1. Mo(100) (Im3̄m) grown on Na₃P(101̄0) (P6₃/mmc), fit 2: ML-r²SCAN+rVV10 (remark: this method failed a lab check) work of separation 1.30 J/m²
2. ScPt₃(100) (Pm3̄m) grown on CsPbBr₃(010) (Pnma): ML-r²SCAN+rVV10 (remark: this method failed a lab check) work of separation 1.22 J/m²
3. Rb₃AuO(110) (Pm3̄m) grown on RbLaO₂(101̄4) (R3̄m), fit 2: ML-r²SCAN+rVV10 (remark: this method failed a lab check) work of separation 0.44 J/m²
4. Ti₃InN(110) (Pm3̄m) grown on PtSi(011) (Pnma): ML-r²SCAN+rVV10 (remark: this method failed a lab check) work of separation 4.04 J/m²
5. Cs(100) (Im3̄m) grown on Pt₂Ge(101̄0) (P6̄2m): ML-r²SCAN+rVV10 (remark: this method failed a lab check) work of separation 1.42 J/m²
6. LaPt₂(100) (Fd3̄m) grown on Ag₂SiO₃(010) (P2₁2₁2₁): ML-r²SCAN+rVV10 (remark: this method failed a lab check) work of separation 3.01 J/m²
7. ScPdSb(110) (F4̄3m) grown on LaScO₃(001) (Pnma): ML-r²SCAN+rVV10 (remark: this method failed a lab check) work of separation 1.77 J/m²
8. LaMg(110) (Pm3̄m) grown on Cu(110) (Fm3̄m), fit 4: ML-r²SCAN+rVV10 (remark: this method failed a lab check) work of separation 2.61 J/m²
9. HoRh(100) (Pm3̄m) grown on AlTaO₄(010) (Pbcn): ML-r²SCAN+rVV10 (remark: this method failed a lab check) work of separation 2.04 J/m²
10. Hf(0001) (P6₃/mmc) grown on BaCu₂S₂(100) (Pnma): ML-r²SCAN+rVV10 (remark: this method failed a lab check) work of separation 3.16 J/m²
11. P21/c MoO2(10-1) on P3221 SiO2(01-11): ML-r²SCAN+rVV10 (remark: this method failed a lab check) work of separation 2.03 J/m²
12. YAg(100) (Pm3̄m) grown on GaAs(100) (F4̄3m): ML-r²SCAN+rVV10 (remark: this method failed a lab check) work of separation 2.99 J/m²
13. CaI₂(0001) (P3̄m1) grown on ZnS(111)A (F4̄3m): ML-r²SCAN+rVV10 (remark: this method failed a lab check) work of separation 0.25 J/m²
14. P63/mmc Tc(0001) on F-43m GaAs(110), fit 3: ML-r²SCAN+rVV10 (remark: this method failed a lab check) work of separation 2.52 J/m²
15. Al(100) (Fm3̄m) grown on AgCuS(001) (Cmcm): ML-r²SCAN+rVV10 (remark: this method failed a lab check) work of separation 1.72 J/m²
16. Pbam Ca2SnO4(101) on R-3c Al2O3(01-12), fit 2: ML-r²SCAN+rVV10 (remark: this method failed a lab check) work of separation 1.55 J/m²